The ML-estimated band gap of CaZrTl2S4 is usually quoted as 1.81 eV.